Source of all values: a machine-learned model estimating the named method's output, not calculations or measurements. Some random noise has been added.

We consider a cluster of one P substituted next to a vacancy in Si with an extra Ni atom between lattice sites attached (remark: all defects neutral), for which the ML-estimated HSE06 interstitial trapping energy is 3.5 eV.
Next is ScAg on SiGe(001) with substitutional Sb on the Si site at the interface (remark: an idealized interface), where ML-estimated r2SCAN puts the segregation energy (negative when the best interface site is more stable than a site inside the semiconductor) at -1.4 eV.
ML-estimated r2SCAN puts the segregation energy (final minus initial energy as the dopant leaves the semiconductor interior for the best interface site) for ScGe on Ge(111) with Bi substituting for Ge at the interface (remark: an idealized interface) at -1.3 eV.
The ML-estimated r2SCAN number for the best-site segregation energy (interface minus semiconductor interior) of the GdSi/Ge(001) heterointerface hosting an interstitial Ti atom (remark: an idealized interface) is -2.5 eV.
The pairing energy (isolated neutral defects minus neutral pair, positive if bound) obtained with ML-estimated HSE06 for monolayer MoS2 containing a single Sb atom replacing S and a single Mn adatom as nearest neighbours is 1.88 eV.
According to ML-estimated r2SCAN, the relaxed separation work (lower of the values for leaving the impurity on the film or on the substrate) for an interface holding Cl at a dose of 8.4e14 cm^-2 between Ga(010) and MgF2(110) (rutile structure) (remark: not checked against measurements) equals about 0.14 J/m².
